Machine-learning estimates, not calculations

According to surrogate r2SCAN+rVV10, C2/m Ni3Sn4(100) on P4/nmm ThOSe(001) (remark: this method failed a lab check: work of separation) has an interfacial work of separation of 1.25 J m-2. At the surrogate r2SCAN+rVV10 level, Pm-3m SrTl(110) on F-43m ScAuSn(110) (remark: this method failed a lab check: work of separation) shows an interfacial work of separation of 1.76 J m-2. At the surrogate r2SCAN+rVV10 level, W(110)/CaMoO4(112) (remark: this method failed a lab check: a work of adhesion's change between two substrates) shows an interfacial work of separation of 1.31 J m-2. At the surrogate r2SCAN+rVV10 level, Fd-3m ZrW2(110) on R-3m KErTe2(10-14) (remark: this method failed a lab check: work of separation) shows an interfacial work of separation of 1.74 J m-2.